Rough figures, taken from calculations and perturbed at random

approximate HSE06 run on α-Al2O3, Si on Al's site next to Zr on Al's site (remark: some electrons of Si_Al–Zr_Al(-4) may be the host's own; some electrons of Si_Al(-3) may be the host's own) finished: binding energy (positive if they attract) (Si_Al(-3) + Zr_Al(-1) → Si_Al–Zr_Al(-4)) = 1.87 eV